Estimates, from a fitted model

% Sr2.7Ba0.3CaNb2O9: ML-estimated static relative permittivity = 29
% K2Be2Ge6O15: ML-estimated static relative permittivity = 10
% CuNiO2: ML-estimated static relative permittivity = 15
% Zn2SiSe4: ML-estimated static relative permittivity = 9